Machine-learning estimates

* melt-quenched amorphous Hf0.93Nb0.07O2.04: ML-r²SCAN (remark: a learned potential made the glass) static dielectric constant 19.7
* melt-quenched amorphous Te0.51Se0.25Ge0.24: ML-r²SCAN (remark: a learned potential made the glass) static dielectric constant 18.1
* amorphous Co49Zr34Sr17 oxide: ML-r²SCAN (remark: a learned potential made the glass) static dielectric constant 16.8
* amorphous Nb59Ta26Ti15 oxide: ML-r²SCAN (remark: a learned potential made the glass) static dielectric constant 23.3